ML-HSE06+D3 gives Be2TaN3 (Cmcm) a net magnetization of 0.000 Bohr magnetons per atom.
ML-r²SCAN predicts that rhombohedral NdMg2SbO6 (R-3, No. 148) (remark: 4f moments left out) has a net magnetization of 0.000 Bohr magnetons per atom.
ML-r²SCAN predicts that monoclinic Y4RuAl (C2/c, No. 15) has a net magnetization of 0.028 Bohr magnetons per atom.
ML-r²SCAN predicts that Ir3Au2B2 (P63/mmc) has a net magnetization of 0.000 Bohr magnetons per atom.
ML-r2SCANh gives Pb2HfSiO6 (I4mm) a net magnetization of 0.000 Bohr magnetons per atom.
ML-r2SCAN+U predicts that triclinic NiNb7V7LuO32 (P1, No. 1) has a net magnetization of 0.136 Bohr magnetons per atom.
ML-GGA-PBEsol predicts that Ni2TiSn (Fm-3m) has a net magnetization of 0.000 Bohr magnetons per atom.
ML-r²SCAN predicts that orthorhombic La2ZnO4 (Pnma, No. 62) has a net magnetization of 0.000 Bohr magnetons per atom.